Approximate values from a learned model for possibly hypothetical materials (not first-principles results):

[ML-r²SCAN with spin–orbit coupling] PbTiO₄ (lead titanium oxide) [#125]: band gap E_g including spin-orbit coupling (r2SCAN) = 1.33 eV
[ML-r²SCAN with spin–orbit coupling] WPbTi₂BaO₉ [#5]: band gap E_g including spin-orbit coupling (r2SCAN) = 2.71 eV
[ML-r²SCAN with spin–orbit coupling] Li₂BiInS₄ (lithium bismuth indium sulfide) [#12]: band gap E_g including spin-orbit coupling (r2SCAN) = 1.38 eV
[ML-r²SCAN with spin–orbit coupling] Sc₂CrH₆ (scandium chromium hydride) [#225]: band gap E_g including spin-orbit coupling (r2SCAN) = 0.56 eV
[ML-r²SCAN with spin–orbit coupling] Rb₂InAlO₄ (rubidium indium aluminum oxide) [#81]: band gap E_g including spin-orbit coupling (r2SCAN) = 3.21 eV
[ML-r²SCAN with spin–orbit coupling] K4Ga2O5 [Pnna]: band gap E_g including spin-orbit coupling (r2SCAN) = 3.40 eV
[ML-r²SCAN with spin–orbit coupling] K8Ba3MgZn4F24 [R-3m]: band gap E_g including spin-orbit coupling (r2SCAN) = 5.78 eV
[ML-r²SCAN with spin–orbit coupling] C₁₂H₁₈Br₄N₂OV [#8]: band gap E_g including spin-orbit coupling (r2SCAN) = 1.94 eV
[ML-r²SCAN with spin–orbit coupling] CsNaThTe₃ (cesium sodium thorium telluride) [#63]: band gap E_g including spin-orbit coupling (r2SCAN) = 1.90 eV
[ML-r²SCAN with spin–orbit coupling] Cd₃MgCa₄Sr₄P₈ [#36]: band gap E_g including spin-orbit coupling (r2SCAN) = 1.39 eV
[ML-r²SCAN with spin–orbit coupling] Pb₂H₈Br₈O₆Mg [#15]: band gap E_g including spin-orbit coupling (r2SCAN) = 2.83 eV
[ML-r²SCAN with spin–orbit coupling] La₄Na₄Sb₂S₁₁ [#166]: band gap E_g including spin-orbit coupling (r2SCAN) = 1.89 eV